The ML-estimated band gap of Pb0.7Ca0.3Se takes the value 0.50 eV.
- CaReH9: ML-estimated band gap ~ 2.9 eV
The ML-estimated forbidden gap of Gd4Te0.05Se2.95O4 is 1.66 eV at ambient temperature.
-- ML-estimated E_g of Cs3Ga3SiSe8 is 3.17 eV
Na3AlO3 has an ML-estimated band gap that is 4.32 electronvolts.
Here, Al0.91B0.09N has an ML-estimated band gap of 5.92 eV.
The ML-estimated band gap energy of CeNCl is of order 2.93 eV.
The ML-estimated band gap of GdFeCu3As6O21 is close to 2.30 electron volts.